A fitted model's guesses for materials that may not exist (not simulated directly)

formula, theory, GB segregation free energy [eV]
Ta(W) alloy at 750 K, ML-r2SCAN meta-GGA, -0.12
Co(Ti) alloy at 550 K, ML-r2SCAN meta-GGA, -0.37
Ag(O) alloy at 900 K, ML-r2SCAN meta-GGA, -0.32
Cu(Sb) alloy at 650 K, ML-r2SCAN meta-GGA, -0.72
Cu(Bi) alloy at 500 K, ML-r2SCAN meta-GGA, -1.04
Mo(Hg) alloy at 800 K, ML-r2SCAN meta-GGA, -1.25
Ti(Ba) alloy at 900 K, ML-r2SCAN meta-GGA, -0.58
Mo(Sb) alloy at 650 K, ML-r2SCAN meta-GGA, -1.12
Ag(La) alloy at 550 K, ML-r2SCAN meta-GGA, -0.94
F in Pd at 600 K, ML-r2SCAN meta-GGA, -0.70
Cl in Co at 550 K, ML-r2SCAN meta-GGA, -1.25
S in Pd at 750 K, ML-r2SCAN meta-GGA, -1.05
Al(Ru) alloy at 850 K, ML-r2SCAN meta-GGA, -0.47
Na in Al at 550 K, ML-r2SCAN meta-GGA, -0.81
Ni(Re) alloy at 550 K, ML-r2SCAN meta-GGA, -0.15
Pd(Na) alloy at 650 K, ML-r2SCAN meta-GGA, -0.23